Approximate values from a learned model for materials that may not exist (not simulated directly)

[ML-HSE06] CsHoBeTe3 (Cmcm), Li on Be's site (remark: further charges may be stable; 4f levels left out): trap depth Ec − Et (0/-1) = 2.0 eV